Rough figures, taken from calculations and perturbed at random

Compound  Symmetry  Case  Functional  Remark  Result
4H-SiC  -  Ti–F defect pair (Ti_Si–Fᵢ)  approximate HSE06 hybrid DFT  -  binding energy E_b for E_F at the CBM (energy cost of separating the pair) 0.24 eV
HfO₂  Pca2₁  Al–Sr defect pair (Al_Hf–Sr_Hf)  approximate HSE06 hybrid DFT  the host may rearrange around Al_Hf–Sr_Hf(-1)  binding energy E_b for Al_Hf⁻ + Sr_Hf⁰ → (Al_Hf–Sr_Hf)⁻ (energy cost of separating the pair) 1.46 eV